Values estimated by a neural network (not calculations).

With ML-r2SCAN shifted to the HSE06 gap, we obtain for LuAcNb$_{2}$O$_{8}$ (lutetium actinium niobium oxide) (space group I-4) a n(E ⊥ c) at 589 nm of 2.13.

Calculations on BaCa$_{2}$SnTe$_{4}$ (barium calcium tin telluride) (space group P312) with ML-r2SCAN+rVV10 shifted to the HSE06 gap yield a n(E ⊥ c) at 589 nm of 3.38.

With ML-r2SCAN+rVV10 shifted to the HSE06 gap, we obtain for Sb$_{2}$TeSe$_{2}$ (space group R3m) a n(E ⊥ c) at 589 nm of 5.96.

With ML-r2SCAN+U shifted to the HSE06 gap, we obtain for Ra2BaNiO4 (space group P4/nmm) a n(E ⊥ c) at 589 nm of 2.05.

With ML-r2SCAN shifted to the HSE06 gap, we obtain for Rb$_{2}$ZrW$_{3}$O$_{12}$ (rubidium zirconium tungsten oxide) (space group P31m) a n(E ⊥ c) at 589 nm of 2.06.

Calculations on ThNa$_{2}$P$_{2}$ (thorium sodium phosphide) (space group P-3m1) with ML-r2SCAN shifted to the HSE06 gap yield a n(E ⊥ c) at 589 nm of 3.78.

Calculations on Ag(O$_{2}$)F (space group I4$_{1}$/amd) with ML-r2SCAN shifted to the HSE06 gap yield a n(E ⊥ c) at 589 nm of 2.50.

Calculations on KThAsSe (space group R3m) with ML-r2SCAN shifted to the HSE06 gap yield a n(E ⊥ c) at 589 nm of 3.35.

Calculations on YTaS$_{4}$ (yttrium tantalum sulfide) (space group I4$_{1}$/amd) with ML-r2SCAN+rVV10 shifted to the HSE06 gap yield a n(E ⊥ c) at 589 nm of 2.65.

With ML-r2SCAN shifted to the HSE06 gap, we obtain for Li$_{3}$SrMnN$_{3}$ (lithium strontium manganese nitride) (space group R-3) a n(E ⊥ c) at 589 nm of 2.73.

Calculations on Cs$_{2}$SrSnBr$_{6}$ (cesium strontium tin bromide) (space group P4/mmm) with ML-r2SCAN+rVV10 shifted to the HSE06 gap yield a n(E ⊥ c) at 589 nm of 2.33.

Calculations on SrGa$_{4}$As$_{2}$O$_{12}$ (space group I4/m) with ML-r2SCAN shifted to the HSE06 gap yield a n(E ⊥ c) at 589 nm of 1.86.

With ML-r2SCAN shifted to the HSE06 gap, we obtain for Y3O3S (space group R-3) a n(E ⊥ c) at 589 nm of 2.68.

Calculations on Hg$_{2}$Rb$_{2}$Te$_{5}$ (mercury rubidium telluride) (space group P-3m1) with ML-r2SCAN+rVV10 shifted to the HSE06 gap yield a n(E ⊥ c) at 589 nm of 3.47.

With ML-r2SCAN shifted to the HSE06 gap, we obtain for NaAgAl$_{2}$Se$_{4}$ (sodium silver aluminum selenide) (space group I-4) a n(E ⊥ c) at 589 nm of 2.40.

With ML-r2SCAN shifted to the HSE06 gap, we obtain for Mg$_{5}$ZnS$_{4}$O$_{2}$ (space group R-3m) a n(E ⊥ c) at 589 nm of 2.22.